Output of a DFT surrogate for known or invented materials (not first-principles results):

We ran ML-r²SCAN on hafnium tetraboride (R3) and found that its permittivity at 633 nm (ε2) is 12.7.

We ran ML-r²SCAN on Gd2Y3Hf3Zr5V2 (Fmmm) and found that its permittivity at 633 nm (ε2) is 19.5.

We ran ML-r²SCAN on Fe4Hf7Sn13SrV14 (P-6m2) and found that its permittivity at 633 nm (ε2) is 21.3.

We ran ML-r²SCAN on YAu2Sn2 (P4/nmm) and found that its permittivity at 633 nm (ε2) is 26.7.

When CaRhSi2 (Cmcm) is calculated with ML-r²SCAN, the permittivity at 633 nm (ε2) is 10.3.

We ran ML-r²SCAN on CrCu4Sc (F-43m) and found that its permittivity at 633 nm (ε2) is 19.5.

We ran ML-r²SCAN on Sc3Pt2 (P-3m1) and found that its permittivity at 633 nm (ε2) is 15.8.

We ran ML-r²SCAN on Ag4Al3La2Mg (P-4m2) and found that its permittivity at 633 nm (ε2) is 12.5.